1. R-3 MgPSe3(0001) on P21/c HfO2(10-1): ML-r2SCAN+rVV10 (remark: this method failed a lab check) work of separation W_sep 0.39 J m⁻²